Estimated by a model fitted to DFT

Q: What does surrogate HSE06 give for the 1NN complex of Ga substituting for Si with substitutional Cr on the Si site in 4H-SiC [P63mc] (remark: shallow levels aren't counted)?
A: The transition level for -1/-2 relative to the VBM is 2.84 eV.

Q: What does ML-predicted HSE06 give for a La_Ga substitution next to Sb on the Ga site in wurtzite GaN [P63mc] (remark: shallow levels aren't counted)?
A: The E_C − ε(+2/+1) is 0 eV.

Q: What does surrogate HSE06 give for substitutional W on the Mo site next to Cl substituting for S in 2H-MoS2 [P63/mmc] (remark: shallow levels aren't counted)?
A: The transition level above valence band (+1/0) is 0.82 eV.

Q: What does ML-HSE06 give for the Mn_Si-Cl_i pair in silicon?
A: The energy released by the reaction Mn_Si(-1) + Cl_i(+1) → Mn_Si–Cl_i(0) is 1.49 eV.

Q: What does ML-predicted HSE06 give for the Ga_O-Na_Si complex in α-quartz SiO2 [P3221]?
A: The binding energy associated with Ga_O(+1) + Na_Si(-1) → Ga_O–Na_Si(0) is 7.33 eV.

Q: What does ML-predicted r2SCAN give for N on interstitial sites in the -3 charge state in SnO2 (rutile)?
A: The migration barrier is 1.56 eV.

Task: estimate the ML-estimated HSE06 result for Mo on In's site next to a vacancy of O in cubic In2O3 (remark: shallow levels aren't counted).
Answer: ε(+2/+1) above the valence band maximum 2.16 eV

Q: What does estimated HSE06 give for a complex of an iron atom occupying a silicon site and lanthanum at a silicon site in Si2N2O [Cmc21] (remark: shallow levels aren't counted)?
A: The -1/-2 thermodynamic level (from VBM) is 2.6 eV.

Task: estimate the ML-predicted HSE06 result for interstitial H next to interstitial Mn in Hf0.5Zr0.5O2 in hafnia's polar orthorhombic form, with Hf and Zr in alternate (001) planes.
Answer: binding energy in the neutral charge state 1.7 eV

Q: What does ML-HSE06 give for the O interstitial with Li at an interstitial site as its nearest neighbour in HfO2 [Pca21] (remark: shallow levels aren't counted)?
A: The (+1/-1) level measured from the valence band maximum is 2.06 eV.

Task: estimate the ML-HSE06 result for F at a site normally held by S and Y on the W sublattice on neighbouring sites in tungstenite (WS2) [P63/mmc].
Answer: complex binding energy, F_S(+1) + Y_W(-1) → F_S–Y_W(0) 1.79 eV

Task: estimate the estimated r2SCAN result for As migration by the vacancy mechanism in ZnSe [F-43m] (zinc-blende, on Zn's site, paired with a vacancy of Zn, charge +1).
Answer: energy barrier for diffusion (excluding formation) 2.01 eV